At the ML-r2SCAN level, Ba5Pd6Sn [#71] shows an average interband contribution to Im(ε) in the 800–2500 nm range of 24.

At the ML-r2SCAN level, MgPd12Al3 [P4/mmm] shows an average interband contribution to Im(ε) in the 800–2500 nm range of 33.

According to ML-r2SCAN, NiPd3 [P-6m2] has an average interband contribution to Im(ε) in the 800–2500 nm range of 47.

According to ML-r2SCAN, Al3B2 [Fddd] has an average interband contribution to Im(ε) in the 800–2500 nm range of 35.

At the ML-r2SCAN level, Y2RuSi [#123] shows an average interband contribution to Im(ε) in the 800–2500 nm range of 27.

According to ML-r2SCAN, Ba7IrRu5Br2O18 [#123] has an average interband contribution to Im(ε) in the 800–2500 nm range of 4.

At the ML-r2SCAN level, TmRhC2 [#38] shows an average interband contribution to Im(ε) in the 800–2500 nm range of 8.

At the ML-r2SCAN level, La5NiOs2 [Pbam] shows an average interband contribution to Im(ε) in the 800–2500 nm range of 41.

According to ML-r2SCAN, Sr2Y4GaSn3 [#115] has an average interband contribution to Im(ε) in the 800–2500 nm range of 19.

At the ML-r2SCAN level, Sc4AgAu5 [#18] shows an average interband contribution to Im(ε) in the 800–2500 nm range of 34.

According to ML-r2SCAN, Pt5InSn [#123] has an average interband contribution to Im(ε) in the 800–2500 nm range of 39.

At the ML-r2SCAN level, Ta8Fe4B9 [#62] shows an average interband contribution to Im(ε) in the 800–2500 nm range of 43.